Machine-learning estimates, not calculations

hexagonal Ho(101̄0)/orthorhombic CaBr₂(010) stack | ML-r2SCAN+rVV10 (remark: this method failed a lab check: work of separation) | W_sep 0.58 J/m²
P-6m2 WC(10-11) on Pm-3m TiIr3(110) | ML-r2SCAN+rVV10 | W_sep 5.99 J/m²
rutile-type RuO₂(100)/body-centered cubic Nb(110) stack | ML-r2SCAN+rVV10 | W_sep 4.91 J/m²
orthorhombic Ni₂Si(101)/hexagonal YGa₂(0001) stack | ML-r2SCAN+rVV10 | W_sep 3.24 J/m²
P4/mmm TiAlN2(001) [rock salt (100)] on Pm-3m NdCd(100) | ML-r2SCAN+rVV10 | W_sep 1.67 J/m²
Fm-3m Au(110) on I-42d CuAlTe2(001) | ML-r2SCAN+rVV10 (remark: this method failed a lab check: work of separation) | W_sep 1.48 J/m²
P63/mmc PtSn(10-10) on Pm-3m RuAl(100) | ML-r2SCAN+rVV10 | W_sep 3.35 J/m²
antifluorite Rh₂P(100)/hexagonal CuS(0001) stack | ML-r2SCAN+rVV10 | W_sep 2.61 J/m²
tetragonal Mo₅Ge₃(101)/trigonal TiSe₂(0001) stack | ML-r2SCAN+rVV10 | W_sep 1.58 J/m²
Pu2C3-type Y₂C₃(110)/cubic InP(110) stack | ML-r2SCAN+rVV10 (remark: this method failed a lab check: work of separation) | W_sep 1.8 J/m²
tetragonal Ta₅Ge₃(110)/CsCl-type TbMg(100) stack | ML-r2SCAN+rVV10 | W_sep 3.26 J/m²
trigonal Ti₃O(0001)/α-Li₂O(111) stack | ML-r2SCAN+rVV10 (remark: this method failed a lab check: work of separation) | W_sep 1.06 J/m²
hexagonal Hf₅Si₃(101̄0)/half-Heusler YNiSb(110) stack | ML-r2SCAN+rVV10 (remark: this method failed a lab check: work of separation) | W_sep 2.88 J/m²
Pm-3m NiAl(110) on I4/m Nb5Se4(110) | ML-r2SCAN+rVV10 | W_sep 1.52 J/m²
Pm-3n Mo3Ge(100) on P63/mmc Ti2AlN(0001) | ML-r2SCAN+rVV10 | W_sep 4.9 J/m²
cubic YMg(110)/hexagonal Sc₅Si₃(0001) stack | ML-r2SCAN+rVV10 | W_sep 2.19 J/m²